# Surrogate-model predictions (not first-principles results)

Crystal; Functional; Remark; Conduction band discontinuity ΔEc (positive if higher in the second layer) [eV]
KNbO3/Ba0.5Ca0.5TiO3 heterojunction, (001) orientation, at the in-plane lattice constant of NdGaO3; an ML model of a dielectric-dependent hybrid + spin-orbit coupling; this method failed a lab check; 0.70
BaTi0.5Ge0.5O3/La0.5Bi0.5Ga0.25Sc0.75O3 heterojunction, (001) orientation, at the in-plane lattice constant of KNbO3; an ML model of a dielectric-dependent hybrid + spin-orbit coupling; this method failed a lab check; 0.47
β-Ga2O3/β-Al1.5Ga0.5O3 on β-Al0.5In0.5GaO3(−201); an ML model of a dielectric-dependent hybrid + spin-orbit coupling; this method failed a lab check; 1.16
β-Al0.75In0.25GaO3/β-Al0.5In0.5GaO3 heterojunction, (010) orientation, at the in-plane lattice constant of β-Al0.5In0.25Ga1.25O3; an ML model of a dielectric-dependent hybrid + spin-orbit coupling; this method failed a lab check; -0.60
SrTiO3/SrZr0.5Sn0.5O3 heterojunction, (001) orientation, at the in-plane lattice constant of PrScO3; an ML model of a dielectric-dependent hybrid + spin-orbit coupling; this method failed a lab check; 2.44
SrSnO3/PbHf0.5Ti0.5O3 on Ba0.5Ca0.5Zr0.25Hf0.75O3(001); an ML model of a dielectric-dependent hybrid + spin-orbit coupling; this method failed a lab check; 0.55
PbTiO3/LaScO3 heterojunction, (001) orientation, at the in-plane lattice constant of AgNbO3; an ML model of a dielectric-dependent hybrid + spin-orbit coupling; this method failed a lab check; 2.82
KTa0.75Sb0.25O3/KTa0.25Sb0.75O3 heterojunction, (001) orientation, at the in-plane lattice constant of K0.5Ag0.5TaO3; an ML model of a dielectric-dependent hybrid + spin-orbit coupling; this method failed a lab check; -1.12